All results below come from a machine-learned surrogate that estimates what the named method would give; none is a calculation or measurement. Some random noise has been added.

For a complex of an interstitial B atom and S at a site normally held by O at nearest-neighbour separation in β-Ga2O3 (remark: all defects neutral), the binding energy expected from surrogate HSE06 is -0.6 eV.
The entry for AlF3(01-12) (rhombohedral trifluoride structure) coated with TiAl(101), with 1/2 ML of Ti at the boundary (remark: not checked against measurements) records the surrogate r2SCAN relaxed separation work (lower of the values for leaving the impurity on the film or on the substrate) as 1.10 J/m2.
The short answer is that the surrogate HSE06 defect binding energy (pair and separate parts all uncharged, positive means bound) for a pair of adjacent defects in zinc-blende BAs comprising Sr substituting for B and the Cl_As substitutional defect is about 3.8 eV.
We report the surrogate r2SCAN dopant segregation energy for the Fe_i defect at an interface site in the V/SiGe(001) stack (remark: an idealized interface) as -2.2 eV.
The surrogate r2SCAN data give the dopant segregation energy for an extra Ag atom between lattice sites at the SiGe(001) face beneath a layer of Mo2C (ζ-Fe2N type) (remark: an idealized interface) as -2.2 eV.
Modelling the nearest-neighbour pair of the Mg_La substitutional defect and substitutional Ru on the La site in hexagonal La2O3 with surrogate HSE06, one finds that the defect binding energy (pair and separate parts all uncharged, positive means bound) is about 0.7 eV.
Surrogate r2SCAN predicts the interfacial work of separation (both surfaces relaxed, impurity retained by the one that binds it more strongly) for Mo(110) on TaN-ended ε-Fe2N-type Ta2N(11-21) with F at an areal density of 8.8 nm^-2 between them (remark: not checked against measurements) to be 0.5 J/m2.
This section concerns the complex formed when one O atom in an interstitial position joins a complex of one vacancy and three As on adjoining lattice sites in Si, whose interstitial binding energy (relative to the existing neutral cluster and a distant neutral interstitial, positive if bound) in surrogate HSE06 is about 1.1 eV.
Surrogate r2SCAN work of separation (relaxed separated slabs minus the joined interface, per unit area, with the impurity on its preferred side) for an overlayer of In(101) on Al-ended V2AlC(0001) (211 MAX structure) with S impurities at 9.3e14 cm⁻² at the buried interface (remark: not checked against measurements): 0.5 J/m2.
The surrogate HSE06 result for the neutral complex binding energy of Si at a site normally held by P directly beside the Ni interstitial in zinc-blende GaP is about 1.6 eV.
